1. La2Y3Mo4IrN14 in P-1: ML-r2SCAN mean electron mass 2.50 electron masses
2. NaReF6 in P4_2/mcm: ML-r2SCAN (remark: without LO-TO splitting) top optical phonon 702 cm⁻¹
3. LuBiO3 in Pnma: ML-HSE06 predicted band gap 4.00 eV
4. CuC3N7H2 in P-1, point defect V_N: ML-DD-RSH-CAM (remark: further charges may be stable) transition level above valence band (+1/0) 2.40 eV